Neural-network predictions for possibly hypothetical materials (not calculations):

formula; theory; remark; formation energy [eV/atom]
melt-quenched amorphous aluminum tantalum silicon lanthanum oxide (Al0.4Ta0.38Si0.17La0.05O1.965); ML-r2SCAN+rVV10; a learned potential made the glass; -3.11